AlGaIn2P4 (I-42m, #121) by ML-HSE06 => estimated energy gap 2.18 eV
Ru<sub>2</sub>Si/AlGaAs<sub>2</sub>(001) stack by ML-r²SCAN => specific interface energy γ<sub>i</sub> 1.13 J/m^2
distrontium germanide (Sr<sub>2</sub>Ge) (Pnma), Ge vacancy by ML-HSE06 (remark: further charges may be stable) => (0/+) level relative to the valence band maximum 0.76 eV
(31-1)-oriented Au<sub>3</sub>Cu<sub>3</sub>K<sub>2</sub>S<sub>4</sub> surface (Cm) by ML-r2SCAN+rVV10 => surface formation energy 0.45 J/m^2